Learned estimates of DFT results for materials that may not exist (not simulated directly)

ML-DFT-PBEsol run on MgSi4As2 [No. 136] finished: bulk elastic modulus = 67 GPa